Values estimated by a neural network

Formula; Symmetry; System; Method; Remark; Result
CaCoNpO6; P-31c; (3-1-21) surface; ML-r²SCAN+U; -; E_surf 0.78 J/m^2
amorphous Sb36Si14Ge5Te45; -; -; ML-r²SCAN; a learned potential made the glass; static dielectric constant ε0 27.1
amorphous Ta2O5/SiGe3 stack; -; -; ML-r²SCAN with hybrid band edges; "a learned potential made the glass; this method failed a lab check"; conduction band offset (CBO, the insulator minus the semiconductor) 1.19 eV
monolayer h-BN on NbSe2; -; -; ML-r²SCAN+rVV10 with HSE06 band edges; this method failed a lab check; n-type Schottky barrier height 3.99 eV